Within ML-r2SCAN+rVV10, Rb₂PtC₂(10-10) covered by RuAl₂(111) (remark: this method failed a lab check) is found to have a work of separation per unit area of 0.67 J/m².

Within ML-r2SCAN+rVV10, a-HfO₂-In₂O₃-ZnO (molar ratio 65.8:26.6:7.6) (remark: a learned potential made the glass) is found to have a mass density ρm of 8.23 g/cm3.

Within ML-DFT (r2SCAN), SrRu2 in P6/mmm is found to have a ħω_p of 4.78 eV.

Ni₂MnO₅(OH) in P1, No. 1 was studied in ML-hybrid DFT (HSE06), where its estimated bandgap equals 1.17 eV.

ordered MgTe₀.₅S₀.₅ in P2₁/c, No. 14 was studied in ML-hybrid DFT (HSE06), where its estimated bandgap equals 3.14 eV.

Se₄S₆Br₅ in C2, No. 5 was studied in ML-r2SCAN+rVV10, where its ΔHf equals -0.01 eV per atom.

RaCO₃ in Pnma, No. 62 was studied in ML-DFT (r2SCAN), where its high-frequency dielectric constant ε∞ (r2SCAN) equals 2.73.

A Zr-for-Pr substitution in LiPrO₂ (lithium praseodymium oxide) in P2₁/c, No. 14 was studied in ML-r2SCAN with HSE06 band edges (remark: further charges may be stable; 4f levels left out), where its (+1/0) CTL above the VBM equals 4.24 eV.

Within ML-r2SCAN with HSE06 band edges, a CoAl/Ga₂AsSb(001) stack (remark: this method failed a lab check) is found to have an electron injection barrier of 0.11 eV.

Within ML-r2SCAN+rVV10, bilayer MnPS3 (remark: this method failed a lab check) is found to have a separation energy per unit area of 0.247 J/m².

Within ML-DFT (r2SCAN), the (110) surface of LaY15In14Ag11 in Pbam is found to have a surface energy σ of 1.14 J/m².

A (010)-oriented surface of InTe₂ (indium telluride) in C2/c, No. 15 was studied in ML-r2SCAN+rVV10, where its surface energy σ equals 0.28 J/m².

Within ML-r2SCAN and r2SCAN+rVV10, NaMnCl₃ (sodium manganese chloride) in Pnma, No. 62 is found to have a total (electronic + ionic) dielectric constant of 8.3.

Ca₁₆Zn₉Cu₃Ag₂Rh₆ in Pm, No. 6 was studied in ML-DFT (r2SCAN), where its ΔHf equals -0.33 eV per atom.

the Hf-Au compound HfAu₂ in Immm, No. 71 was studied in ML-DFT (r2SCAN), where its ΔHf equals -0.53 eV per atom.

2L-AsI₃ was studied in ML-r2SCAN+rVV10 (remark: this method failed a lab check), where its separation energy per unit area equals 0.209 J/m².

Within ML-r2SCAN+rVV10 with HSE06 band edges, a C-for-Se substitution in GeAsSe in C2/m, No. 12 (remark: further charges may be stable) is found to have a (0/−1) CTL above the VBM of 0.54 eV.

Cd2Co3O8 in C2/m was studied in ML-hybrid DFT (HSE06), where its estimated bandgap equals 1.95 eV.

Li₂ZnSiPt₃S (010) in Cm, No. 8 was studied in an ML model of the study of adsorption in HSE06+D4 (starting from r2SCAN's structures), where its E_ads(S) from HSE06+D4 equals -1.27 eV.

Within ML-DFT (r2SCAN), the (01-15) surface of Ir5Ta3 in R-3m is found to have a workfunction of 4.77 eV.

ordered MgSiAs₁.₅P₀.₅ (100) in C2, No. 5 was studied in ML-DFT (r2SCAN), where its ΔE_H* (r2SCAN) equals -0.23 eV.

amorphous La71P16Ti8Hf5 oxide was studied in ML-DFT (r2SCAN) (remark: a learned potential made the glass), where its low-frequency dielectric constant equals 21.2.

Within ML-r2SCAN+rVV10, PtAs2S6 in Fdd2 is found to have a mh of 2.09 m0.

crystalline W3Lu on amorphous Al2O3 was studied in ML-DFT (r2SCAN) (remark: a learned potential made the glass; this method failed a lab check), where its eWF equals 3.91 eV.